Q: What does ML-r2SCAN+rVV10 give for rhombohedral Rb2ScGaBr6 (R-3)?
A: The electron effective mass is 2.02 m_0.

Task: estimate the ML-r2SCAN+U result for monoclinic Sr2WF8 (C2/m).
Answer: electron effective mass 17.5 m_0

Q: What does ML-r2SCAN+rVV10 give for triclinic ZrTi2S6 (P-1)?
A: The electron effective mass is 1.12 m_0.

Q: What does ML-r2SCAN+rVV10 give for Cu3F8 (P21/c)?
A: The electron effective mass is 5.7 m_0.

Q: What does ML-r2SCAN+U give for triclinic Cr(SeO4)F (P-1)?
A: The electron effective mass is 1.95 m_0.

Q: What does ML-r2SCAN+U give for monoclinic Ba2ZnSi2O7 (C2/c)?
A: The electron effective mass is 0.46 m_0.

Q: What does ML-r2SCAN+rVV10 give for TlYS2 (R-3m)?
A: The electron effective mass is 0.95 m_0.

Q: What does ML-r²SCAN give for orthorhombic MgCoRhS4 (Imma)?
A: The electron effective mass is 0.61 m_0.

Task: estimate the ML-r²SCAN result for monazite PrPO4.
Answer: electron effective mass 1.84 m_0

Task: estimate the ML-r2SCAN+rVV10 result for Na2Si2Se5 (Cmcm).
Answer: electron effective mass 0.87 m_0

Task: estimate the ML-r²SCAN result for cubic Ra2ScPuO6 (Fm-3m).
Answer: electron effective mass 23.2 m_0

Q: What does ML-r²SCAN give for triclinic NiMn3O8·4H2O (P-1)?
A: The electron effective mass is 3.4 m_0.

Q: What does ML-r2SCAN+rVV10 give for monoclinic S8H10Sc8As2 (P2/c)?
A: The electron effective mass is 0.73 m_0.

Q: What does ML-r2SCAN+U give for rhombohedral InBiCr2O6 (R3)?
A: The electron effective mass is 1.01 m_0.

Task: estimate the ML-r2SCAN+U result for triclinic CsMnCr2O8 (P-1).
Answer: electron effective mass 10.4 m_0

Task: estimate the ML-r²SCAN result for orthorhombic Sr5Li2Zr2Ru2O15 (C2221).
Answer: electron effective mass 2.9 m_0